SrFe$_2$O$_4$ (space group P2$_1$/c) was studied in ML-r²SCAN+U (remark: without LO-TO splitting), where its highest optical phonon frequency at Γ equals 775 1/cm.

Within ML-r²SCAN+U, Ho$_3$CrO$_6$ (space group R-3c) is found to have an electron effective mass of 3 m_0.

Within ML-HSE06, NiTeF$_2$ (space group P2/c) is found to have an estimated bandgap energy of 0.0 eV.

alpha-ZrF$_4$ (calculated at 300 K) was studied in ML-r2SCAN, where its lattice contribution to thermal conductivity in the isotopically pure limit equals 5 W/(m·K).

a (0001)-oriented BaLiP surface (space group P6$_3$/mmc) was studied in ML-r²SCAN+rVV10, where its surface formation energy equals 0.8 J m⁻².

Y2BiF11 (space group P31c) was studied in ML-r2SCAN, where its electronic part of the relative permittivity at the r²SCAN level equals 2.5.

a-SiO$_2$/(Ac,Ho)O$_x$/a-HfO$_2$ (Ac:Ho = 50:50 in the interlayer) was studied in ML-r2SCAN (remark: a learned potential made the glass; this method failed a lab check; the HfO2 is largely crystalline), where its Vth change equals -0.48 V.

Within ML-r²SCAN, quasi-harmonic to first order, HfNb$_3$B$_8$ (space group P6/mmm) is found to have a r²SCAN orientation-averaged coefficient of linear thermal expansion at 300 K of 6 10⁻⁶/K.

Within ML-r2SCAN, a neutral scandium vacancy (VSc) in ScHf (space group P4mm) (Sc-rich limit) is found to have an energy of formation of 2.1 eV.

Within ML-HSE06, Ba4NaLiLa2F16 (space group I4/mmm) is found to have an estimated bandgap energy of 8.9 eV.

Within ML-HSE06 + spin-orbit coupling, an Al$_{0.9375}$Ga$_{0.0625}$N/Mg$_{0.375}$Cd$_{0.0625}$Zn$_{0.5625}$O heterostructure grown on ZnO(10−10) (remark: this method failed a lab check) is found to have a ΔE$_v$ (Al$_{0.9375}$Ga$_{0.0625}$N relative to Mg$_{0.375}$Cd$_{0.0625}$Zn$_{0.5625}$O) of -0.2 eV.

a K$_{0.5}$Ag$_{0.5}$TaO$_3$/lanthanum aluminate heterostructure grown on SrSnO$_3$(001) was studied in an ML model of a dielectric-dependent hybrid + spin-orbit coupling (remark: this method failed a lab check), where its ΔE$_c$ (LaAlO$_3$ relative to K$_{0.5}$Ag$_{0.5}$TaO$_3$) equals 1.5 eV.